To the reader: each result here is what a machine-learned model estimates the named functional would give, not a calculation or measurement. Some random noise has been added.

If ML-r²SCAN is used for Pt2Sn3 (relaxed from COD 1522860) on Si(001) with N at an interstitial site at the interface (remark: an idealized interface), the resulting energy of segregation (dopant at the optimal interface site minus dopant in the semiconductor) is -2.2 eV.
In ML-r²SCAN+rVV10, the relaxed work of adhesion associated with Cu(111) on LiNbO3(11-20) (lithium niobate type) with Cr impurities at 7.3e14 cm⁻² between them (remark: this method failed a lab check: a work of adhesion's change between two substrates) is 1.6 J/m2.
What does ML-r²SCAN give for the relaxed work of adhesion of the Na(110)/Al2O3(0001) (corundum structure) junction incorporating O at a coverage of 1.25 ML (remark: not checked against measurements)? 1.7 J/m2.
ML-HSE predicts the Eb (positive if bound) for neutral pair from neutral constituents for substitutional Ru on the Y site neighboring substitutional Sn on the Y site in cubic Y2O3 (#206) to be 0.49 eV.
Here the association energy (neutral pair from neutral constituents, energy released on pairing) for O on S's site next to interstitial Ru in 2H-MoS2 (P63/mmc) is given by ML-HSE as 0.4 eV.
Entry for an interstitial Ru atom at the buried interface of NiGa-covered Si(001) (remark: an idealized interface): ML-r²SCAN segregation energy per atom (most stable interface position minus a position inside the semiconductor) = -3.05 eV.
With the ML-HSE functional, the binding energy (energy released when two neutral defects form a neutral pair) for the 1NN complex of a single Bi atom replacing Se with an extra Mn atom on the monolayer in single-layer MoSe2 works out to 1.66 eV.
